Crystal & Space group & Theory & Refractive index \\
\hline
LaTaO4 & C2/c & ML-HSEsol, of the electrons alone, at long wavelengths & 2.02 \\
CoC6N6H3 & P-31m & ML-r²SCAN and PBEsol+U & 1.67 \\
monoclinic Sr11Li4NiH18 & C2, No. 5 & ML-HSE06 & 2.08 \\
cubic Ra3Ca5Gd2O11 & F-43m, No. 216 & ML-HSE06 & 1.89 \\
TiTaVO6 & Cm & ML-HSE06, on the structure from r²SCAN, of the electrons alone, at long wavelengths & 2.26 \\
Ta2SbAs2PO15 & P2/m & ML-HSE06 & 1.83 \\
MgTiGd2O6 & P3m1 & ML-r²SCAN, of the electrons alone, at long wavelengths & 2.12 \\
monoclinic CuCa5O6 & C2/m, No. 12 & ML-r²SCAN and HSE06 & 1.92 \\
orthorhombic Na2O2 & Pnma, No. 62 & ML-r2SCAN & 1.566 \\
orthorhombic AgScPtSe4 & Imma, No. 74 & ML-r²SCAN and r²SCAN+rVV10 & 3.63 \\
tetragonal Ca2BeH2F4 & I-42m, No. 121 & ML-HSE06 & 1.547 \\
tetragonal Al4Se3SF4 & P4_2/mmc, No. 131 & ML-r²SCAN, of the electrons alone, at long wavelengths & 2.09 \\